A fitted model's guesses:

[ML-DFT (r2SCAN)] niobium aluminum nitride Nb6Al2N (I4/mmm), neutral vacancy on the N sublattice, N-rich: defect formation energy = 3.23 eV
[ML-DFT (r2SCAN)] Hf2AuP2O (C2/m), neutral vacancy on the O sublattice, O-rich: defect formation energy = 5.49 eV
[ML-hybrid DFT (HSE06)] Rb2(OH)Br (P21/m), neutral vacancy on the O sublattice, O-rich: defect formation energy = 3.37 eV
[ML-DFT (r2SCAN)] calcium fluoride (P42/mnm), neutral vacancy on the Ca sublattice, Ca-rich: defect formation energy = 14.97 eV
[ML-r2SCAN+rVV10] Se8O (Pca21), neutral vacancy on the O sublattice, O-rich: defect formation energy = 1.42 eV
[ML-DFT (r2SCAN)] intermetallic Hf3Tc4Zn (P4/mmm), neutral vacancy on the Tc sublattice, Tc-rich: defect formation energy = 1.66 eV
[ML-DFT (r2SCAN)] Y2PtN2 (I4/mmm), neutral N vacancy, N-rich: defect formation energy = 2.05 eV
[ML-r2SCAN+U] tantalum manganese nickel oxide Ta2Mn4Ni2O11 (P2), neutral vacancy on the O sublattice, O-rich: defect formation energy = 5.23 eV
[ML-DFT (r2SCAN)] intermetallic Ti4CuAg (P4/mmm), neutral vacancy on the Cu sublattice, Cu-rich: defect formation energy = 1.31 eV
[ML-DFT (r2SCAN)] UGe3B (P4mm), neutral vacancy on the U sublattice, U-rich: defect formation energy = 3.07 eV
[ML-DFT (r2SCAN)] intermetallic LiTiIrAl (F-43m), neutral vacancy on the Ti sublattice, Ti-rich: defect formation energy = 1.59 eV
[ML-DFT (r2SCAN)] sodium palladium oxide NaPdO2 (P2/m), neutral vacancy on the O sublattice, O-rich: defect formation energy = 2.15 eV
[ML-DFT (r2SCAN)] ErCoC3S3N6 (P63/mmc), neutral vacancy on the N sublattice, N-rich: defect formation energy = 2.27 eV
[ML-DFT (r2SCAN)] sodium lanthanum uranium sulfide Na3La2US6 (C2/m), neutral vacancy on the S sublattice, S-rich: defect formation energy = 5.04 eV
[ML-DFT (r2SCAN)] potassium hafnium oxide K4HfO4 (P-1), neutral vacancy on the O sublattice, O-rich: defect formation energy = 5.86 eV
[ML-r2SCAN+rVV10] AgSiTe2 (P4/nmm), neutral Si vacancy, Si-rich: defect formation energy = 0.02 eV
[ML-r2SCAN+U] neptunium nickel platinum oxide Np3Ni7Pt2O17 (Pnma), neutral vacancy on the Ni sublattice, Ni-rich: defect formation energy = 2.14 eV
[ML-DFT (r2SCAN)] ordered Sn0.7Ge0.3 (P1), neutral vacancy on the Sn sublattice, Sn-rich: defect formation energy = 1.65 eV
[ML-DFT (r2SCAN)] hafnium nitride Hf2N3 (Ia-3), neutral vacancy on the N sublattice, N-rich: defect formation energy = -0.55 eV
[ML-DFT (r2SCAN)] chromium carbide CrC2 (I4/mmm), neutral vacancy on the C sublattice, C-rich: defect formation energy = 0.47 eV
[ML-DFT (r2SCAN)] hafnium chromium nitride Hf2CrN (P63/mmc), neutral vacancy on the N sublattice, N-rich: defect formation energy = 4.35 eV
[ML-DFT (r2SCAN)] ruthenium aluminum germanide RuAlGe (P-6), neutral vacancy on the Al sublattice, Al-rich: defect formation energy = 1.19 eV
[ML-DFT (r2SCAN)] ThFeAsN (P4/nmm), neutral vacancy on the N sublattice, N-rich: defect formation energy = 3.67 eV
[ML-r2SCAN+rVV10] Au2Se3O2 (Cc), neutral vacancy on the O sublattice, O-rich: defect formation energy = 1.66 eV
[ML-DFT (r2SCAN)] intermetallic ScNi2Sn (Fm-3m), neutral vacancy on the Ni sublattice, Ni-rich: defect formation energy = 0.09 eV
[ML-DFT (r2SCAN)] calcium gold germanide CaAu4Ge2 (C2/m), neutral vacancy on the Au sublattice, Au-rich: defect formation energy = 0.53 eV
[ML-DFT (r2SCAN)] lithium germanide Li5Ge2 (R-3m), neutral vacancy on the Ge sublattice, Ge-rich: defect formation energy = 1.91 eV
[ML-DFT (r2SCAN)] ordered Ti0.5Hf1.5N (P63/mmc), neutral vacancy on the N sublattice, N-rich: defect formation energy = 4.11 eV
[ML-DFT (r2SCAN)] Mn2Ga3Si (Fd-3m), neutral Mn vacancy, Mn-rich: defect formation energy = 0.90 eV
[ML-DFT (PBEsol)] thallium barium niobium oxide TlBa2NbO6 (R3), neutral vacancy on the O sublattice, O-rich: defect formation energy = 2.13 eV
[ML-DFT (r2SCAN)] lead tantalum nitride Pb3Ta3N10 (Imm2), neutral vacancy on the N sublattice, N-rich: defect formation energy = -0.78 eV
[ML-DFT (r2SCAN)] Ag2Cu2TeO6 (C2/m), neutral vacancy on the O sublattice, O-rich: defect formation energy = 2.17 eV